Neural-network predictions for possibly hypothetical materials.

formula & space group & system & method & remark & result \\
\hline
rock-salt CdO(100) on a hexagonal WSe2(0001) substrate, fit 2 & - & - & ML-r2SCAN+rVV10 with HSE06 band edges & - & valence offset (film less substrate) -0.38 eV \\
VTaSiO7 & #198 & - & ML-GW (G0W0@r2SCAN) & - & predicted band gap 5.18 eV \\
GeSb4Te7 & P-3m1 & at 300 K & ML-r2SCAN+rVV10 & - & isotopically pure lattice thermal conductivity 1.27 W/(m K) \\
Cu3Mg2Si & #213 & - & ML-HSE06 & - & predicted band gap 0.00 eV \\
a-SiO2/(Ba,Ca)Ox/a-HfO2 (Ba:Ca = 50:50 in the interlayer) & - & - & ML-r2SCAN & a learned potential made the glass; this method failed a lab check; the HfO2 is largely crystalline & threshold shift -1.181 V \\
PdTe2–single-layer HfSe2 interface & - & - & ML-r2SCAN+rVV10 & - & unrelaxed work of separation 0.26 J/m² \\
Ta15Y2La3O45 & #1 & - & ML-r2SCAN & - & formation energy -3.30 eV per atom \\
MnSrO2I & #63 & 300 K & ML-r2SCAN & - & isotopically pure lattice thermal conductivity 4.7 W/(m K) \\
Pr2Ba21O24 & #10 & (201) face & ML-r2SCAN & - & surface energy 0.48 J/m² \\
RhPd2Ni3Ti3 & #99 & - & ML-r2SCAN & - & resistivity at 300 K 23.5 μΩ cm \\
β-Al0.5In0.25Ga1.25O3/β-Al1.25Ga0.75O3 heterojunction, pseudomorphic on β-Al0.5In0.5GaO3(010) & - & - & an ML model of a dielectric-dependent hybrid with spin–orbit coupling & this method failed a lab check & hole barrier from the first layer into the second 0.17 eV \\
rhombohedral RbSmS2(10-11) on a tetragonal PbTiO3(100) substrate & - & - & ML-r2SCAN+rVV10 with HSE06 band edges & 4f levels left out & valence offset (film less substrate) 0.48 eV \\